Crystal & Space group & Theory & Magnetic moment [μB per atom] \\
\hline
Hg3Na3Rb3PoTe3F16 & Imma & ML-r2SCAN+rVV10 & 0.000 \\
TaGdMg2O6 & I4/m & ML-r2SCAN meta-GGA & 0.002 \\